Machine-learning estimates, not calculations

## P63/mmc Ti2AlN(0001) on Pnma NiGe(011)
ML-predicted r2SCAN+rVV10 results
work of separation: 3.8 J/m²

## Nb(110) on InTaO4(−111) (wolframite structure)
ML-predicted r2SCAN+rVV10 results
remark: this method failed a lab check: a work of adhesion's change between two substrates
work of separation: 2.59 J/m²

## Pa-3 PtP2(100) on I4/mmm SnF4(001)
ML-predicted r2SCAN+rVV10 results
work of separation: 0.46 J/m²

## Pm-3m BaNbO$_3$ (100) with a P4/nmm HfSiS (001) overlayer
ML-predicted r2SCAN+rVV10 results
work of separation: 1.16 J/m²

## P4/mcc TaTe$_4$ (100) with a P6$_3$/mmc Cr$_2$AlC (0001) overlayer
ML-predicted r2SCAN+rVV10 results
work of separation: 2.1 J/m²

## P-6m2 MoC (10-10) with a Fd-3m YRh$_2$ (100) overlayer
ML-predicted r2SCAN+rVV10 results
work of separation: 4.11 J/m²

## Pnma Co2Si(001) on P63/mmc Ti2GaN(10-10)
ML-predicted r2SCAN+rVV10 results
work of separation: 2.23 J/m²

## R-3m Pt3Te4(0001) on P-3m1 SrMg2As2(0001)
ML-predicted r2SCAN+rVV10 results
remark: this method failed a lab check: work of separation
work of separation: 0.52 J/m²

## Au(001) on ReO3(110) (rhenium trioxide structure)
ML-predicted r2SCAN+rVV10 results
remark: this method has passed no lab check, and failed one on pairs that react
work of separation: 0.5 J/m²

## Ag (001)/W-ended W$_2$B (001)
ML-predicted r2SCAN+rVV10 results
remark: this method has passed no lab check, and failed one on pairs that react
work of separation: 3.3 J/m²

## P2$_1$3 CoSi (110) with a R-3m PdCoO$_2$ (01-12) overlayer
ML-predicted r2SCAN+rVV10 results
work of separation: 2.41 J/m²

## Immm CsS (010) with a P-6m2 WN (0001) overlayer
ML-predicted r2SCAN+rVV10 results
remark: this method failed a lab check: work of separation
work of separation: 1.67 J/m²

## P-31c Ti3O(10-10) on P63/mmc Ti2AlC(0001)
ML-predicted r2SCAN+rVV10 results
work of separation: 3.55 J/m²

## Fm-3m CaF$_2$ (111) with a R-3m RbHoS$_2$ (0001) overlayer
ML-predicted r2SCAN+rVV10 results
work of separation: 0.16 J/m²

## Pm-3m YB$_6$ (111) with a Fm-3m CoSi$_2$ (111) overlayer
ML-predicted r2SCAN+rVV10 results
work of separation: 2.21 J/m²

## Pm-3m PdCu3(110) on P63/mmc Mg(10-11)
ML-predicted r2SCAN+rVV10 results
work of separation: 2.84 J/m²

## R3m GeTe (11-20) with a Fm-3m CaTe (100) overlayer
ML-predicted r2SCAN+rVV10 results
work of separation: 0.47 J/m²

## P2$_1$/m V$_2$O$_5$ (001) with a P-3m1 Ta$_2$C (01-11) overlayer
ML-predicted r2SCAN+rVV10 results
remark: this method failed a lab check: work of separation
work of separation: 2.92 J/m²

## Cmcm ScGe$_2$ (010) with a P6$_3$/mmc Hf (10-10) overlayer
ML-predicted r2SCAN+rVV10 results
work of separation: 4.09 J/m²

## P6$_3$/mmc Ti$_3$Al (0001) with an I4/mcm Nb$_5$Si$_3$ (101) overlayer
ML-predicted r2SCAN+rVV10 results
work of separation: 4.19 J/m²

## Cc Cu$_2$SiSe$_3$ (010) with a Pnma Sb$_2$S$_3$ (100) overlayer
ML-predicted r2SCAN+rVV10 results
work of separation: 0.33 J/m²

## Pm-3m CuAu$_3$ (100) with a Pm-3m YAg (100) overlayer
ML-predicted r2SCAN+rVV10 results
work of separation: 3.72 J/m²

## P2$_1$2$_1$2$_1$ Ag$_2$SiO$_3$ (011) with a Pmmn Ag$_3$Sn (021) overlayer
ML-predicted r2SCAN+rVV10 results
remark: this method failed a lab check: work of separation
work of separation: 1.56 J/m²

## P63/mmc NiAs(10-11) on P-421c Pd4Se(100)
ML-predicted r2SCAN+rVV10 results
work of separation: 3.09 J/m²